Compound, Space group, Functional, Energy offset between the first and second valence bands [eV]
Rb2LiIrH6, P-3m1, ML-r2SCAN, 0.00
FrI4OTa, C2, ML-r2SCAN+rVV10, 0.07
Cs2USb2O9, Pmmn, ML-r2SCAN, 0.01
Al2GeK2O8Pb, Pna2_1, ML-r2SCAN, 0.00
Ge10H18N2O8Zn, P21/c, ML-r2SCAN+rVV10, 0.01
F4NNaSr3, Pna2_1, ML-r2SCAN, 0.00
BeLa2S4, P62, ML-r2SCAN+rVV10, 0.05
CuF2NO5W, P1, ML-r2SCAN, 0.34
K2FrRh3F12, R-3m, ML-r2SCAN, 0.01
CoCrO3, R3c, ML-r2SCAN, 0.02
K2O8P2Zr, P2_1, ML-r2SCAN, 0.00
AsIO5, Cc, ML-r2SCAN, 0.11
La5Li4Mg4N9, P6_3/mmc, ML-r2SCAN, 0.00
AgCs5F13LaNp, Fm-3m, ML-r2SCAN, 0.00
AgCd2InS4, Cm, ML-r2SCAN, 0.25
F4MgPd, I4/mcm, ML-r2SCAN, 0.00
N2SSr4, Cmcm, ML-r2SCAN, 0.01
CsHNa2O2, I4mm, ML-r2SCAN, 0.00
H14I4OSi16, P2_1, ML-r2SCAN+rVV10, 0.00
C17H12N2O3, Cc, ML-r2SCAN+rVV10, 0.00
ClF3Fr, I4/mmm, ML-r2SCAN, 0.01
Ag4HgSe6Si2, C2, ML-r2SCAN, 0.13
OSb2Te2, P4/nmm, ML-r2SCAN+rVV10, 0.02
CsS4Se2, Ama2, ML-r2SCAN+rVV10, 0.04